Rough figures, taken from calculations and perturbed at random

We ran approximate HSE06 on the C_O-Nb_Hf complex in baddeleyite-type HfO2 and found that its binding energy with the Fermi level at the conduction band's bottom is -0.48 eV.
When C substituting for O in the first coordination shell of Hf substituting for Si in α-quartz SiO2 is calculated with approximate HSE06 (remark: C_O–Hf_Si(+4) can rearrange into a lower defect; C_O–Hf_Si(+4) has rearranged away from the named sites; C_O–Hf_Si(+4) may not be converged; C_O–Hf_Si(+3) has rearranged away from the named sites; C_O–Hf_Si(+3) may not be converged; the host may rearrange around C_O–Hf_Si(+3); the host may rearrange around C_O–Hf_Si(+4)), the position of the +4/+3 level above the VBM is 0.24 eV.
When the N_O-Si_Ge pair in α-quartz GeO2 is calculated with approximate HSE06, the fixed-charge binding energy (q = -1) is -0.65 eV.
When a vacancy on the In site beside a F atom occupying an O site in c-In2O3 is calculated with approximate HSE06 (remark: the host may rearrange around F_O–v_In(+1)), the transition level above valence band (+1/-2) is 1.44 eV.
We ran approximate HSE06 on Ge on Si's site next to interstitial O in 4H-SiC and found that its pair binding energy for a Fermi level at the valence band's top is -0.05 eV.
When the 1NN complex of one H atom in an interstitial position with interstitial O in Hf0.5Zr0.5O2 in hafnia's polar orthorhombic form, with Hf and Zr in alternate (001) planes is calculated with approximate HSE06, the +2/+1 charge-state transition energy above the VBM is 0.35 eV.
When the Si-on-Ga substitution immediately neighbouring the C-on-Ga substitution in wurtzite GaN is calculated with approximate HSE06 (remark: at or just beyond a band edge in HSE06), the (+1/0) level measured from the valence band maximum is 3.56 eV.
When F substituting for O and the Sr_Zr substitutional defect side by side in m-ZrO2 is calculated with approximate HSE06 (remark: the host may rearrange around F_O–Sr_Zr(+1)), the transition level above valence band (+1/-1) is 0.91 eV.
When Nb substituting for Sn as a nearest neighbour of one In atom in place of a host Sn atom in rutile SnO2 is calculated with approximate HSE06, the binding energy for E_F pinned at the valence band's top is 0.33 eV.
When the Ag interstitial [+1] in β-Si3N4 is calculated with approximate r2SCAN, the migration barrier (along [0 0 1]) is 0.24 eV.
When one Zn atom in place of a host Ga atom as a nearest neighbour of Mg substituting for Ga in zinc-blende GaP is calculated with approximate HSE06, the binding energy (Fermi level at mid-gap) is -0.1 eV.
When the V_O-H_i complex in HfSiO4 [I41/amd] is calculated with approximate HSE06 (remark: the atom fills the vacancy), the E(+1/-1) − E_VBM is 5.38 eV.
We ran approximate HSE06 on a complex of Mg substituting for Al and N substituting for O in alpha-Al2O3 [R-3c] (remark: Mg_Al–N_O(-2) is lower with its parts further apart) and found that its binding energy associated with Mg_Al(-1) + N_O(-1) → Mg_Al–N_O(-2) is -1.08 eV.
We ran approximate HSE06 on Zn_i carrying total charge +2 in rhombohedral LiTaO3 and found that its kinetic barrier to long-range diffusion (within the (0 0 1) plane) is 1.69 eV.
We ran approximate HSE06 on Hf occupying one La site paired with the N_O substitutional defect at nearest-neighbour distance in hexagonal La2O3 [P-3m1] and found that its +3/0 thermodynamic level (from VBM) is 2.4 eV.
We ran approximate HSE06 on a complex of Al at a Zn site and a Si_Zn substitution in wurtzite ZnO and found that its stabilization energy of the pair in Al_Zn(+1) + Si_Zn(+2) → Al_Zn–Si_Zn(+3) is -1.05 eV.
When a H atom at an interstitial site beside a La vacancy in rhombohedral LaAlO3 is calculated with approximate HSE06 (remark: the host may rearrange around v_La–H_i(0)), the (0/-2) level measured from the valence band maximum is 0.19 eV.
We ran approximate r2SCAN on Mo_Nb with a neighbouring V_Nb in bcc Nb and found that its kinetic barrier to long-range diffusion (in all three dimensions) is 1.45 eV.
We ran approximate HSE06 on an O vacancy in orthorhombic Si2N2O and found that its 0/-1 thermodynamic level (from VBM) is 5.78 eV.
We ran approximate HSE06 on the V_Si-F_i pair in zinc-blende SiGe [F-43m] (an ordered alloy) (remark: v_Si–F_i(0) can rearrange into a lower defect; F_i can rearrange into a lower defect) and found that its binding energy of the neutral pair is 2.05 eV.
We ran approximate HSE06 on Zr substituting for Al beside Si on the Al site in wurtzite AlN [P63mc] and found that its complex binding energy, Si_Al(+1) + Zr_Al(+1) → Si_Al–Zr_Al(+2) is -0.43 eV.
We ran approximate HSE06 on carbon in place of one oxygen atom paired with germanium in place of one gallium atom in beta-Ga2O3 [C2/m] and found that its charge-conserving binding energy for C_O(0) + Ge_Ga(+1) → C_O–Ge_Ga(+1) is 0.31 eV.
When Se on the As site paired with a H atom at an interstitial site in zinc-blende GaAs is calculated with approximate HSE06, the neutral complex dissociation energy is 1.73 eV.
We ran approximate HSE06 on a vacancy left by a missing N atom directly beside the H interstitial in h-BN and found that its neutral binding energy is 4.48 eV.
When a complex of a single C atom replacing S and the Ta_Mo substitutional defect at nearest-neighbour separation in molybdenite (MoS2) [P63/mmc] is calculated with approximate HSE06, the binding energy (positive if they attract) (between neutral defects) is -0.14 eV.
We ran approximate HSE06 on a nearest-neighbor pair of Zn at a Si site and a Ga_Si substitution in c-Si and found that its binding energy for all-neutral constituents is 0.93 eV.
When F atom at an interstitial site carrying total charge -1 in SrTiO3 (tetragonal) is calculated with approximate r2SCAN, the migration energy (within the (1 1 0) plane) is 0.94 eV.
When a nearest-neighbor pair of sodium substituting for cadmium and silver substituting for cadmium in zinc-blende CdTe is calculated with approximate HSE06, the binding energy with the Fermi level at the conduction band's bottom is -0.25 eV.